Properties predicted by machine learning for real and hypothetical materials (not simulated directly):

We ran ML-r2SCAN with hybrid band edges on ErPrO3 deposited on GaN (remark: a learned potential made the glass; this method failed a lab check; 4f levels left out) and found that its barrier height for electrons going from GaN to ErPrO3 is 1.42 eV.